{"compound": "trigonal GaGeO₃", "space_group": "P3̄1m", "system": "F_{O} defect", "method": "ML-HSE", "remark": "further charges may be stable", "acceptor level (0/-1) above Ev [eV]": 3.35}
{"compound": "orthorhombic C₁₀H₈N₆Se₂Ag", "space_group": "Cmce", "system": "V_{H} defect", "method": "ML-r2SCAN+rVV10 with HSE06 band edges", "remark": "further charges may be stable", "acceptor level (0/-1) above Ev [eV]": 1.48}
{"compound": "monoclinic In₂Ge₂O₇", "space_group": "C2/m", "system": "In_{Ge} defect", "method": "ML-r2SCAN with HSE06 band edges", "remark": "further charges may be stable", "acceptor level (0/-1) above Ev [eV]": 1.43}
{"compound": "rhombohedral BaZnSeS", "space_group": "R3m", "system": "N_{Se} defect", "method": "ML-r2SCAN with HSE06 band edges", "remark": "further charges may be stable", "acceptor level (0/-1) above Ev [eV]": 0.88}
{"compound": "monoclinic ZnSiAsP", "space_group": "Cc", "system": "Ni_{Zn} defect", "method": "ML-HSE", "remark": "further charges may be stable", "acceptor level (0/-1) above Ev [eV]": 0.98}
{"compound": "CuScSe2", "space_group": "P3m1", "system": "Fe on Cu's site", "method": "ML-r2SCAN+rVV10 with HSE06 band edges", "remark": "further charges may be stable", "acceptor level (0/-1) above Ev [eV]": 1.39}
{"compound": "CaFe2O4-type BaLa₂O₄", "system": "N_{O} defect", "method": "ML-HSE", "remark": "further charges may be stable", "acceptor level (0/-1) above Ev [eV]": 2.11}
{"compound": "monoclinic Mg₁₁Al₁₄S₃₂", "space_group": "C2", "system": "V_{Al} defect", "method": "ML-HSE", "remark": "further charges may be stable", "acceptor level (0/-1) above Ev [eV]": 1.52}
{"compound": "rhombohedral Mg₃TeO₆", "space_group": "R3̄", "system": "Cr_{O} defect", "method": "ML-r2SCAN with HSE06 band edges", "remark": "further charges may be stable", "acceptor level (0/-1) above Ev [eV]": 4.14}
{"compound": "hexagonal LuCdAsSe", "space_group": "P6₃mc", "system": "Cd_{Lu} defect", "method": "ML-DD-RSH-CAM", "remark": "further charges may be stable", "acceptor level (0/-1) above Ev [eV]": 0.01}
{"compound": "Mg2PN3", "space_group": "Cmc21", "system": "S on N's site", "method": "ML-r2SCAN with HSE06 band edges", "remark": "further charges may be stable", "acceptor level (0/-1) above Ev [eV]": 3.73}
{"compound": "orthorhombic Zn₂BeO₃", "space_group": "Imm2", "system": "C_{O} defect", "method": "ML-HSE", "remark": "further charges may be stable", "acceptor level (0/-1) above Ev [eV]": 2.61}
{"compound": "cubic AlGa₃Ge₃P₈", "space_group": "P4̄3m", "system": "Mg_{Al} defect", "method": "ML-r2SCAN+rVV10 with HSE06 band edges", "remark": "further charges may be stable", "acceptor level (0/-1) above Ev [eV]": 0.05}
{"compound": "BiSb3O9", "space_group": "P21/m", "system": "Al on Bi's site", "method": "ML-r2SCAN with HSE06 band edges", "remark": "further charges may be stable", "acceptor level (0/-1) above Ev [eV]": 3.47}
{"compound": "tetragonal KTl(HF₂)₂", "space_group": "I422", "system": "V_{K} defect", "method": "ML-HSE", "remark": "further charges may be stable", "acceptor level (0/-1) above Ev [eV]": 0.77}
{"compound": "SrSi4O9", "space_group": "P-6c2", "system": "Li on Sr's site", "method": "ML-DD-RSH-CAM", "remark": "further charges may be stable", "acceptor level (0/-1) above Ev [eV]": 2.38}
{"compound": "tetragonal YbYV₂O₈", "space_group": "I4̄m2", "system": "Oᵢ defect", "method": "ML-r2SCAN with HSE06 band edges", "remark": "further charges may be stable", "acceptor level (0/-1) above Ev [eV]": 2.65}
{"compound": "triclinic Rb₂Zn(H₂P₂O₇)₂·2H₂O", "space_group": "P1̄", "system": "Zn_{Rb} defect", "method": "ML-r2SCAN with HSE06 band edges", "remark": "further charges may be stable", "acceptor level (0/-1) above Ev [eV]": 4.60}
{"compound": "rhombohedral TlGa₃(BO₃)₄", "space_group": "R32", "system": "V_{O} defect", "method": "ML-HSE", "remark": "further charges may be stable", "acceptor level (0/-1) above Ev [eV]": 3.26}
{"compound": "monoclinic Sr₄O(SeO₃)Se₂", "space_group": "Pm", "system": "N_{O} defect", "method": "ML-r2SCAN with HSE06 band edges", "remark": "further charges may be stable", "acceptor level (0/-1) above Ev [eV]": 1.15}
{"compound": "monoclinic Na₂MgSi₅O₁₂", "space_group": "P2/c", "system": "Li_{Mg} defect", "method": "ML-r2SCAN with HSE06 band edges", "remark": "further charges may be stable", "acceptor level (0/-1) above Ev [eV]": 1.85}
{"compound": "rhombohedral Li₃LaS₃", "space_group": "R3̄", "system": "Zr_{S} defect", "method": "ML-DD-RSH-CAM", "remark": "further charges may be stable", "acceptor level (0/-1) above Ev [eV]": 3.74}
{"compound": "monoclinic CaMgP₃O₂N₅", "space_group": "P2₁/c", "system": "Cr_{Mg} defect", "method": "ML-r2SCAN with HSE06 band edges", "remark": "further charges may be stable", "acceptor level (0/-1) above Ev [eV]": 4.78}
{"compound": "ZrNiSn", "space_group": "F-43m", "system": "In on Sn's site", "method": "ML-HSE", "remark": "further charges may be stable", "acceptor level (0/-1) above Ev [eV]": 0.03}